Approximate values from a learned model for materials that may not exist.

ML-r²SCAN run on NaTl2ScF6 (P21/c) finished: r2SCAN gap without the coupling = 5.00 eV
ML-r²SCAN run on H20C23SeN4O2 (P63/mmc) finished: r2SCAN gap without the coupling = 2.31 eV
ML-r²SCAN run on K2Na2TiPbF12 (P212121) finished: r2SCAN gap without the coupling = 4.24 eV
ML-r²SCAN run on Zr4Ti3Bi2Sb6Pd8 (I-42d) finished: r2SCAN gap without the coupling = 0.59 eV